Estimates from a network trained on simulations for known or invented materials:

We ran ML-r2SCAN+rVV10 on the (101) orthorhombic HTlBr4 surface [P212121, No. 19] and found that its surface energy σ is 0.15 J/m².
We ran ML-r2SCAN+rVV10 on the (110) surface of Tl2Zn3W2Se4S4 [P4/mmm] and found that its surface energy σ is 0.37 J/m².
When the (010) monoclinic Cu2InO4 surface [C2/m, No. 12] is calculated with ML-r2SCAN+rVV10, the surface energy σ is 1.25 J/m².
We ran ML-r2SCAN on the (211) cubic SnPt3 surface [Pm-3m, No. 221] and found that its surface energy σ is 1.56 J/m².
When the (110) tetragonal AgInBP5 surface [I-4, No. 82] is calculated with ML-r2SCAN, the surface energy σ is 0.73 J/m².
We ran ML-r2SCAN+rVV10 on the (001) tetragonal CsSnCa3 surface [I4mm, No. 107] and found that its surface energy σ is 0.18 J/m².
When the (111) tetragonal Mg4RhAu3 surface [P4/mmm, No. 123] is calculated with ML-r2SCAN, the surface energy σ is 1.18 J/m².
When the (11-3) surface of Ba2Ru3PtNb2In2 [C2] is calculated with ML-r2SCAN, the surface energy σ is 1.07 J/m².
When the (11-1) monoclinic CaY3CuAu3Si4 surface [C2/m, No. 12] is calculated with ML-r2SCAN, the surface energy σ is 1.22 J/m².
When the (11-20) rhombohedral HgZn3Se3S surface [R3m, No. 160] is calculated with ML-r2SCAN, the surface energy σ is 0.34 J/m².
When the (201) monoclinic Cs2Ga2Te5 surface [C2/c, No. 15] is calculated with ML-r2SCAN+rVV10, the surface energy σ is 0.23 J/m².
We ran ML-r2SCAN+rVV10 on the (210) cubic ZnPd2Sb surface [Fm-3m, No. 225] and found that its surface energy σ is 0.98 J/m².
We ran ML-r2SCAN+rVV10 on the (013) orthorhombic Sc2RhIrIn4 surface [Amm2, No. 38] and found that its surface energy σ is 1.36 J/m².
We ran ML-r2SCAN+rVV10 on the (0001) trigonal Cs2Au2GeS4 surface [P321, No. 150] and found that its surface energy σ is 0.27 J/m².
When the (11-20) rhombohedral BeAl2ZnAs2Se2 surface [R-3m, No. 166] is calculated with ML-r2SCAN+rVV10, the surface energy σ is 0.69 J/m².
When the (010) monoclinic AgZrS4 surface [P21/c, No. 14] is calculated with ML-r2SCAN, the surface energy σ is 0.24 J/m².
We ran ML-r2SCAN on the (101) tetragonal ScRh2Ge2 surface [I4/mmm, No. 139] and found that its surface energy σ is 1.50 J/m².
When the (110) Ca3Ti2Si3O12 garnet surface is calculated with ML-r2SCAN+U, the surface energy σ is 1.56 J/m².
We ran ML-r2SCAN on the (110) surface of Si12O23 [Fd-3m] and found that its surface energy σ is 1.58 J/m².
We ran ML-LDA on the (10-14) rhombohedral VZn3Ga3 surface [R-3m, No. 166] and found that its surface energy σ is 1.44 J/m².
We ran ML-r2SCAN on the (001) tetragonal LiPdHfAl surface [I-4m2, No. 119] and found that its surface energy σ is 1.75 J/m².
When the (111) monoclinic ZnMgAsP surface [Cc, No. 9] is calculated with ML-r2SCAN+rVV10, the surface energy σ is 0.76 J/m².
We ran ML-r2SCAN on the (0001) trigonal Tl2Al2Sb2O7 surface [P-3m1, No. 164] and found that its surface energy σ is 0.19 J/m².
When the (311) surface of LiBi2In [Fm-3m] is calculated with ML-r2SCAN, the surface energy σ is 0.30 J/m².